Estimated by a model fitted to DFT

{"formula": "TiTe₂(0001) on top of WSi₂(001)", "xc": "ML-predicted r2SCAN+rVV10", "work of separation [J/m²]": 0.9}
{"formula": "P63/mmc Ti2AlN(0001) on Fm-3m Rh(100)", "xc": "ML-predicted r2SCAN+rVV10", "work of separation [J/m²]": 6.5}
{"formula": "Ba(110) on TaN-ended Ta2N(11−21) (ε-Fe2N structure)", "xc": "ML-predicted r2SCAN+rVV10", "remark": "this method has passed no lab check, and failed one on pairs that react", "work of separation [J/m²]": 1.7}
{"formula": "BeSe(110) on top of PbSe(100)", "xc": "ML-predicted r2SCAN+rVV10", "work of separation [J/m²]": 0.3}
{"formula": "IrO₂(100) on top of Ga₂Se₃(010)", "xc": "ML-predicted r2SCAN+rVV10", "remark": "this method failed a lab check: work of separation", "work of separation [J/m²]": 1.3}
{"formula": "Ti(0001) on top of Si₂N₂O(010)", "xc": "ML-predicted r2SCAN+rVV10", "remark": "this method failed a lab check: work of separation", "work of separation [J/m²]": 3.5}
{"formula": "ScS(100) on top of HfO₂(010) [Pbca]", "xc": "ML-predicted r2SCAN+rVV10", "remark": "this method failed a lab check: work of separation", "work of separation [J/m²]": 2}
{"formula": "La₄Ti₃O₁₂(0001) on top of Rb₂Se(111)", "xc": "ML-predicted r2SCAN+rVV10", "work of separation [J/m²]": 1}
{"formula": "ScAl₃(110) on top of NiO(100)", "xc": "ML-predicted r2SCAN+rVV10", "remark": "this method failed a lab check: work of separation", "work of separation [J/m²]": 1.5}
{"formula": "Ba₂Nb₅O₉(001) on top of Ta₄N₅(001)", "xc": "ML-predicted r2SCAN+rVV10", "work of separation [J/m²]": 3.6}
{"formula": "Ta(100) on top of In(101)", "xc": "ML-predicted r2SCAN+rVV10", "work of separation [J/m²]": 2.9}
{"formula": "Nb₃B₂(100) on top of SrMg(110)", "xc": "ML-predicted r2SCAN+rVV10", "work of separation [J/m²]": 2}